Learned estimates of DFT results

ML-DFT (r2SCAN) predicts that a dilute Zn solute in V (space group Im-3m) has a heat of solution from its element of -0.1 eV. ML-DFT (r2SCAN) predicts that a dilute Mn solute in Zr (space group Im-3m) has a heat of solution from its element of 0.2 eV.